{"formula": "Na₂Co₃Si", "sg": "#194", "xc": "ML-r2SCAN, from the Fermi surface", "⟨ωp⟩ [eV]": 3.15}